At the ML-r2SCAN+rVV10 level, Pb(111) on LaPO4(010) (monazite structure) shows a spacing of 2.57 Å.
According to ML-r2SCAN+rVV10, a film of Pt(001) on Ca-terminated CaZrO3(010) has a spacing of 2.29 Å.
According to ML-r2SCAN+rVV10, a film of Mo(110) on YVO4(100) has a spacing of 1.55 Å.
At the ML-r2SCAN+rVV10 level, Tl(0001) on TiO2-ended BaTiO3(001) (cubic perovskite structure) shows a spacing of 2.62 Å.
At the ML-r2SCAN+rVV10 level, a film of NiAl(110) on WSi2(101) shows a spacing of 1.77 Å.
At the ML-r2SCAN+rVV10 level, a film of Ru(0001) on Ta2Si(101) shows a spacing of 1.89 Å.
According to ML-r2SCAN+rVV10, a film of Zn(0001) on Ti2N(111) has a spacing of 2.15 Å.
According to ML-r2SCAN+rVV10, a film of Ag(001) on CaZrO3(001) has a spacing of 2.15 Å.